Machine-learning estimates, not calculations

1. 4H-SiC, nearest-neighbor pair of a C vacancy and W replacing a C atom: estimated HSE06 (remark: shallow levels aren't counted) ε(+2/+1) above the valence band maximum 1.32 eV